Estimated by a model fitted to DFT

crystal, symmetry, system, theory, result
β-Ga2O3, C2/m, single Fe atom replacing Ga directly beside Cd substituting for Ga, ML-predicted HSE06, fixed-charge binding energy (q = +2) 0.08 eV
β-Si3N4, -, Al substituting for Si next to Se in place of one N atom, estimated HSE06, complex binding energy for total charge 0 0.78 eV
zinc-blende InP, -, Nb_In-O_P pair, ML-estimated HSE06, defect-pair binding energy for Nb_In(0) + O_P(+1) → Nb_In–O_P(+1) 0.68 eV
2H-AlN, -, Ga on Al's site next to La on Al's site, surrogate HSE06, equilibrium binding energy at the valence band's top 0.05 eV